# Predictions of a model fitted to DFT for known or invented materials (not simulated directly)

ML-DFT (r2SCAN) predicts that Pt2Cu (P-3m1) has a 44 component of the elastic stiffness tensor in Voigt notation of 53.8 GPa.

ML-DFT (r2SCAN) gives Sc4RhZn2Ga (R-3m) a 44 component of the elastic stiffness tensor in Voigt notation of 41.7 GPa.

ML-DFT (r2SCAN) gives Zn$_2$Sn$_2$Sb$_3$N (C2) a 44 component of the elastic stiffness tensor in Voigt notation of 33.0 GPa.

ML-r2SCAN+rVV10 predicts that Ge$_3$As$_2$Se$_3$ (P4/mmm) has a 44 component of the elastic stiffness tensor in Voigt notation of 19.0 GPa.

ML-r2SCAN+rVV10 gives Ba4Ga4SnSe12 (P-421c) a 44 component of the elastic stiffness tensor in Voigt notation of 17.9 GPa.

ML-DFT (r2SCAN) gives Sr$_2$NiAg$_2$ (Cmce) a 44 component of the elastic stiffness tensor in Voigt notation of 19.4 GPa.

ML-DFT (r2SCAN) predicts that Ge$_4$Ru$_2$PdZn (P-3m1) has a 44 component of the elastic stiffness tensor in Voigt notation of 47.0 GPa.

ML-DFT (r2SCAN) gives SrCo$_6$Sn$_4$Rh$_4$ (I4mm) a 44 component of the elastic stiffness tensor in Voigt notation of 53.7 GPa.